Estimates for ideal, clean interfaces

With ML-r2SCAN+rVV10, we obtain for the tetragonal Ta3B2(100)/rhombohedral BaGeF6(11-20) interface (remark: this method failed a lab check: work of separation) a work of interfacial separation of 0.97 J m-2.
With ML-r2SCAN+rVV10, we obtain for the orthorhombic IrGe(001)/cubic YMg(110) interface a work of interfacial separation of 3.31 J m-2.
Calculations on Fm-3m Li2Te(111) on P42/mnm SnO2(110) with ML-r2SCAN+rVV10 yield a work of interfacial separation of 0.87 J m-2.
With ML-r2SCAN+rVV10, we obtain for the tetragonal Zr2Ni(101)/hexagonal Mg(0001) interface a work of interfacial separation of 2 J m-2.
With ML-r2SCAN+rVV10, we obtain for the trigonal Zr5Te6(11-20)/orthorhombic Sr2SnS4(100) interface (remark: this method failed a lab check: work of separation) a work of interfacial separation of 0.98 J m-2.
With ML-r2SCAN+rVV10, we obtain for the cubic YN(100)/cubic LiCl(100) interface a work of interfacial separation of 1.01 J m-2.
With ML-r2SCAN+rVV10, we obtain for the monoclinic Nb2Se3(10-1)/cubic Si(111) interface (remark: this method failed a lab check: work of separation) a work of interfacial separation of 1.18 J m-2.
Calculations on I41md NbP(001) on Pm-3m AuZn(100) with ML-r2SCAN+rVV10 yield a work of interfacial separation of 3.35 J m-2.
Calculations on the cubic BP(110)/cubic CdTe(110) interface with ML-r2SCAN+rVV10 yield a work of interfacial separation of 0.79 J m-2.
Calculations on Al(111) on N-ended ε-Fe2N-type Ta2N(0001) with ML-r2SCAN+rVV10 (remark: this method has passed no lab check, and failed one on pairs that react) yield a work of separation (WoS) of 2.11 J m-2.
With ML-r2SCAN+rVV10, we obtain for Tl(0001) on Ta-ended 211 MAX-type Ta2AlC(0001) (remark: this method has passed no lab check, and failed one on pairs that react) a work of separation (WoS) of 2.17 J m-2.
Calculations on Ni(001) on Ca-ended orthorhombic perovskite-type CaZrO3(010) with ML-r2SCAN+rVV10 (remark: this method failed a lab check: a work of adhesion's change between two substrates) yield a work of separation (WoS) of 1.45 J m-2.
With ML-r2SCAN+rVV10, we obtain for the tetragonal NbAs(101)/bct Pa(101) interface a work of interfacial separation of 3.64 J m-2.
With ML-r2SCAN+rVV10, we obtain for P63/mmc Ti2AlN(0001) on C2/c BiVO4(11-1) (remark: this method failed a lab check: work of separation) a work of interfacial separation of 3.95 J m-2.
Calculations on the monoclinic TiO(20-1)/tetragonal ZnSnP2(110) interface with ML-r2SCAN+rVV10 (remark: this method failed a lab check: work of separation) yield a work of interfacial separation of 1.89 J m-2.
With ML-r2SCAN+rVV10, we obtain for the orthorhombic Ba2ZnAs2(010)/cubic SrZrO3(100) interface a work of interfacial separation of 0.79 J m-2.
Calculations on the tetragonal TiAl3(001)/tetragonal Sn(110) interface with ML-r2SCAN+rVV10 yield a work of interfacial separation of 2.16 J m-2.
Calculations on the tetragonal CrO2(100)/PbFCl-type LaSF(101) interface with ML-r2SCAN+rVV10 (remark: this method failed a lab check: work of separation) yield a work of interfacial separation of 0.93 J m-2.
Calculations on P63/mcm Sc5Ge3(10-10) on F-43m BeTe(110) with ML-r2SCAN+rVV10 (remark: this method failed a lab check: work of separation) yield a work of interfacial separation of 1.51 J m-2.
With ML-r2SCAN+rVV10, we obtain for P-3m1 NiTe2(0001) on Pnma NiSi(001) a work of interfacial separation of 1.24 J m-2.
With ML-r2SCAN+rVV10, we obtain for Pm-3m Pd3Sn(100) on Fm-3m PrN(100) (remark: this method failed a lab check: work of separation) a work of interfacial separation of 2.09 J m-2.
With ML-r2SCAN+rVV10, we obtain for Mg(0001) on Ga-ended Ti2GaC(0001) (211 MAX structure) (remark: this method has passed no lab check, and failed one on pairs that react) a work of separation (WoS) of 1.8 J m-2.
Calculations on P-31c Ti6O(0001) on Pm-3m TbHg(111) with ML-r2SCAN+rVV10 yield a work of interfacial separation of 3.14 J m-2.
Calculations on the orthorhombic Ir2Si(010)/fcc Rh(110) interface with ML-r2SCAN+rVV10 yield a work of interfacial separation of 4.63 J m-2.
With ML-r2SCAN+rVV10, we obtain for the cubic Pd3Sn(111)/tetragonal TiAl(001) interface a work of interfacial separation of 4.08 J m-2.
With ML-r2SCAN+rVV10, we obtain for Pnnm CuSe2(010) on Cmc21 Rb2S3(010) (remark: this method failed a lab check: work of separation) a work of interfacial separation of 0.4 J m-2.
Calculations on Fm-3m Ca(110) on Pm-3m ThRh3(110) with ML-r2SCAN+rVV10 yield a work of interfacial separation of 3.4 J m-2.
With ML-r2SCAN+rVV10, we obtain for the tetragonal VNi3(101)/body-centered tetragonal In(101) interface a work of interfacial separation of 3.35 J m-2.
With ML-r2SCAN+rVV10, we obtain for the cubic HoTl(110)/cubic CdSe(110) interface (remark: this method failed a lab check: work of separation) a work of interfacial separation of 1.36 J m-2.
Calculations on the cubic C(111)/rhombohedral NaYS2(0001) interface with ML-r2SCAN+rVV10 yield a work of interfacial separation of 0.58 J m-2.
With ML-r2SCAN+rVV10, we obtain for the hexagonal WB2(0001)/rhombohedral Ba3As2O8(0001) interface (remark: this method failed a lab check: work of separation) a work of interfacial separation of 0.5 J m-2.
Calculations on the trigonal Ta2C(0001)/hexagonal Zr5Si3(0001) interface with ML-r2SCAN+rVV10 yield a work of interfacial separation of 4.53 J m-2.